{"formula": "Rb2La2(SeO3)3F2", "sg": "Cm", "case": "interstitial O", "xc": "ML-r2SCAN with HSE06 band edges", "remark": "further charges may be stable", "transition level below conduction band (+1/0) [eV]": 4.58}
{"formula": "SrCa6Ti3Ga4Se15", "sg": "P21, monoclinic", "case": "(010) surface", "xc": "ML-r²SCAN", "filled surface states above valence top [eV]": 0.267}
{"formula": "HfIrPdMg intermetallic", "sg": "F-43m, cubic", "xc": "ML-r²SCAN", "permittivity at 633 nm (ε1)": -4.4}
{"formula": "Ru5Pd2", "sg": "R-3m", "xc": "ML-r²SCAN", "spin polarisation of current [%]": 0}
{"formula": "Ca5Al5Ir intermetallic", "sg": "P-6m2, hexagonal", "xc": "ML-r²SCAN", "reflectance (dip in reflectance) [%]": 48.2}
{"formula": "Cs3SnPo3", "sg": "C2/m, monoclinic", "xc": "ML-r2SCAN+rVV10", "net magnetic moment [μB/atom]": 0.000}
{"formula": "SrErAu2Ga2 intermetallic", "sg": "P-3m1, trigonal", "xc": "ML-r²SCAN", "daylight through a 10 nm film [%]": 32.5}
{"formula": "potassium nickel oxide (KNi4O8)", "sg": "R-3m, rhombohedral", "xc": "ML-r2SCAN+U", "vibrational free energy (298 K) [meV/atom]": 60}